Estimates for ideal, clean interfaces

[ML-r2SCAN+rVV10] I4/mmm NbGa3(101) on P2/c ZnWO4(111) (remark: this method failed a lab check: work of separation): ideal work of separation (W_sep) = 1.09 J/m²
[ML-r2SCAN+rVV10] cubic MgAl2O4(111) grown on rhombohedral AgScO2(0001): ideal work of separation (W_sep) = 2.99 J/m²
[ML-r2SCAN+rVV10] orthorhombic W2C(111) grown on CrB-type NiB(111): ideal work of separation (W_sep) = 4.07 J/m²
[ML-r2SCAN+rVV10] cubic VH2(111) grown on orthorhombic HfSi(001): ideal work of separation (W_sep) = 2.24 J/m²
[ML-r2SCAN+rVV10] rhombohedral MgPSe3(0001) grown on cubic BP(111)B: ideal work of separation (W_sep) = 0.32 J/m²
[ML-r2SCAN+rVV10] cubic Ir(111) grown on cubic ZnSe(100) (remark: this method failed a lab check: work of separation): ideal work of separation (W_sep) = 2.07 J/m²
[ML-r2SCAN+rVV10] orthorhombic Cr3C2(001) grown on tetragonal Pd4Se(100): ideal work of separation (W_sep) = 4.43 J/m²
[ML-r2SCAN+rVV10] Fm-3m Fe3Si(100) on I4/mcm Ta2B(001): ideal work of separation (W_sep) = 5.37 J/m²
[ML-r2SCAN+rVV10] C2/m NbSb2(20-1) on Pm-3n Nb3Au(100): ideal work of separation (W_sep) = 2.78 J/m²
[ML-r2SCAN+rVV10] Sn(100)/orthorhombic perovskite-type YAlO3(100) interface (remark: this method failed a lab check: a work of adhesion's change between two substrates): separation work = 0.74 J/m²
[ML-r2SCAN+rVV10] Tl(0001)/MnP-type PtSi(111) interface (remark: this method has passed no lab check, and failed one on pairs that react): separation work = 1.44 J/m²
[ML-r2SCAN+rVV10] P42/mnm RuO2(110) on R-3m Sr2NBr(10-11) (remark: this method failed a lab check: work of separation): ideal work of separation (W_sep) = 1.38 J/m²